Please note that all values here are machine-learned estimates of the indicated method's results, not actual calculations or measurements. Some random noise has been added.

According to ML-estimated DFT-HSE06, the E$_b$ (isolated defects minus complex) for neutral defects for O on Si's site next to interstitial vanadium in zinc-blende SiGe (F-43m, an ordered alloy) equals 3.1 eV.
Method: ML-estimated r2SCAN+rVV10; property: interfacial work of separation; structure: NiAl(110)/MgF2(110) with N at a coverage of 1/3 ML between film and substrate (remark: this method failed a lab check: a work of adhesion's change between two substrates); value: 1.0 J/m^2.
The ML-estimated DFT-HSE06 functional places the binding energy (positive if they attract) (between neutral defects) for Ag on Si's site next to interstitial Al in diamond cubic Si (Fd-3m) at 2.3 eV.
Q: What is the ML-estimated DFT-r2SCAN dopant segregation energy (best interface site relative to the semiconductor interior, negative if the interface is preferred) for Nb at an interstitial site at the boundary between Ge(001) and a film of amorphous Al0.8Y0.2O1.5 (remark: an idealized interface; a learned potential made the glass)? A: -2.8 eV.
When the Bi(0001)/Mo2N(100) stack with N at 6.0 atoms per nm² between the layers (remark: not checked against measurements) is treated with ML-estimated DFT-r2SCAN, the relaxed interfacial work of separation is 0.3 J/m^2.
